Estimated by a model fitted to DFT

Cd hopping via vacancies in Ti [P63/mmc] (hcp, on Ti's site, paired with a vacancy of Ti) was studied in estimated r2SCAN, where its migration barrier equals 0.79 eV.

Within ML-estimated r2SCAN, S atom at an interstitial site carrying total charge 0 in GeO2 (rutile) is found to have a diffusion barrier of 0.8 eV.

Within ML-estimated r2SCAN, Pd_int in charge state 0 in YOF (rhombohedral) is found to have a kinetic barrier to long-range diffusion of 1.32 eV.

The Cu_Zn-V_Zn pair in the -3 charge state in ZnTe [F-43m] (zinc-blende) was studied in ML-r2SCAN, where its hopping barrier for long-range diffusion equals 1.31 eV.

Within ML-predicted r2SCAN, the interstitial Cu atom carrying total charge -1 in BN [P63/mmc] (hexagonal) is found to have a migration energy of 0.12 eV.

Within surrogate HSE06, vacancy-mediated Ca diffusion in AlAs [F-43m] (zinc-blende, on Al's site, paired with a vacancy of Al, charge -4) is found to have a diffusion barrier of 2.2 eV.

Diffusing Bi interstitials carrying total charge +3 in BeO (wurtzite) was studied in ML-predicted HSE06, where its migration barrier equals 2.42 eV.

The +1 state of P_int in zinc-blende CdTe was studied in ML-r2SCAN, where its energy barrier for diffusion (excluding formation) equals 0.68 eV.